Machine-learning estimates, not calculations

crystal & functional & remark & work of separation [J/m²] \\
\hline
film of Ni3Se2 (10-11) [R32] on TiO2 (100) [P42/mnm] & ML-estimated r²SCAN+rVV10 & this method failed a lab check: work of separation & 0.5 \\
P63mc GaN(10-10) on Pna21 CdP2(010) & ML-estimated r²SCAN+rVV10 & - & 0.93 \\
film of Na (100) [Im-3m] on Ba2NF (0001) [R-3m] & ML-estimated r²SCAN+rVV10 & this method failed a lab check: work of separation & 0.42 \\
film of MoO2 (100) [P42/mnm] on NiGe (101) [Pnma] & ML-estimated r²SCAN+rVV10 & - & 1.09 \\
film of TaTe4 (110) [P4/mcc] on CoPt (101) [P4/mmm] & ML-estimated r²SCAN+rVV10 & - & 1.43 \\
P42/mnm MoO2(100) on P6/mmm BaAg5(10-10) & ML-estimated r²SCAN+rVV10 & - & 1.59 \\
film of Cu (100) [Fm-3m] on Mg2Sn (111) [Fm-3m] & ML-estimated r²SCAN+rVV10 & this method failed a lab check: work of separation & 1.57 \\
film of NbIr3 (100) [Pm-3m] on Ca2GeO4 (100) [Pnma] & ML-estimated r²SCAN+rVV10 & this method failed a lab check: work of separation & 1.24 \\
R-3c AlF3(01-12) on P-4m2 CdZnTe2(100) [zincblende (110)] & ML-estimated r²SCAN+rVV10 & - & 0.22 \\
film of PbCl2 (100) [Pnma] on ZnS (110) [F-43m] & ML-estimated r²SCAN+rVV10 & - & 0.4 \\
film of SmSF (001) [P4/nmm] on SrSe (100) [Fm-3m] & ML-estimated r²SCAN+rVV10 & - & 0.39 \\
film of Sc2C (01-11) [P-3m1] on SrMg2N2 (0001) [P-3m1] & ML-estimated r²SCAN+rVV10 & this method failed a lab check: work of separation & 1.75 \\